Rough figures, taken from calculations and perturbed at random.

Modelling the C_{N}-Zn_{Al} associate in AlN with approximate PBE0, one finds that the (-1/0) charge transition level above the VBM is about 1.88 eV.
Entry for the Ti_{In}-V_{O} associate in bixbyite In2O3: approximate r²SCAN (+1/+3) charge transition level above the VBM = 1.2 eV.
For Hf on Ga's site next to N on O's site in β-Ga2O3 (C2/m), we find the approximate r²SCAN (+2/+3) charge transition level above the VBM to be about -0.08 eV.
Entry for the Mg_{Al}-N_{O} associate in theta-Al2O3: approximate r²SCAN (0/+1) charge transition level above the VBM = about 0.45 eV.
Here the (-3/0) charge transition level above the VBM for the V_{Si}-H_{i} associate in ZrSiO4 (No. 141) (remark: the host may rearrange around v_Si–H_i(0)) is given by approximate HSE as 2.7 eV.
Approximate r²SCAN (-4/-3) charge transition level above the VBM for the Ca_{Y}-V_{Y} associate in cubic Y2O3 (remark: Ca_Y–v_Y(-4) may not be converged): about 1.89 eV.
Note on Mg on Al's site next to Mg on Al's site in alpha-Al2O3 (R-3c): (-2/-1) charge transition level above the VBM with approximate HSE is about 2.3 eV.
Note that the approximate r²SCAN (-2/-1) charge transition level above the VBM for F on O's site next to Si on Hf's site in HfZrO4 (Pc, an ordered alloy) (remark: some electrons of F_O–Si_Hf(-2) may be the host's own) is about 4.1 eV.
For N on O's site next to Si on Al's site in rhombohedral LaAlO3 (R-3c), the (+1/+4) charge transition level above the VBM expected from approximate PBE0 is about 1.7 eV.
Question: For the Ca_{Hf}-W_{Hf} associate in monoclinic HfO2 (remark: the host may rearrange around Ca_Hf–W_Hf(+3); the host may rearrange around Ca_Hf–W_Hf(+2)), what is the (+2/+3) charge transition level above the VBM in approximate PBE0? Answer: about 1.11 eV.
Note that the approximate HSE (+1/+2) charge transition level above the VBM for the C_{O}-Hf_{Ga} associate in β-Ga2O3 (remark: the host may rearrange around C_O–Hf_Ga(+2)) is about 1.66 eV.
Question: For the B_{Si}-N_{O} associate in HfSiO4 (No. 141) (remark: B_Si–N_O(+1) has rearranged away from the named sites), what is the (-1/+1) charge transition level above the VBM in approximate r²SCAN? Answer: about 1.72 eV.
Note on interstitial C in 4H-SiC (P63mc): (0/+1) charge transition level above the VBM with approximate HSE is about 1.5 eV.
As for the Si_{Al}-V_{O} associate in sapphire (Al2O3) (remark: Si_Al–v_O can rearrange into a lower defect), the (+1/+2) charge transition level above the VBM with approximate HSE comes out at 3.5 eV.
For the (0/+1) charge transition level above the VBM of the C_{Si}-O_{C} associate in beta-SiC (remark: at or just beyond a band edge in HSE06), approximate r²SCAN yields about 1.64 eV.
For a system consisting of Mg on B's site next to interstitial H in BN (F-43m), the approximate r²SCAN (-2/0) charge transition level above the VBM is 3.82 eV.
